Formula; Symmetry; Theory; Predicted energy band gap [eV]
Mg8Zr4Si3Sn; Fm-3m; ML-r2SCAN; 0.00
Y2ScGaO; P4/mmm; ML-r2SCAN; 0.00
LaBiS3; Pnma; ML-r²SCAN+rVV10; 1.70
Ta2MoS6; C2/m; ML-r²SCAN+D4; 0.00
KNa13LaTcSi4Se20; I-4; ML-r2SCAN; 0.69
Cr5Ir6Ge; Immm; ML-r2SCAN; 0.00
Ag2Mn3S6; C2/m; ML-r2SCAN; 0.00
Na5CuO2Te; P4/mmm; ML-r2SCAN; 1.88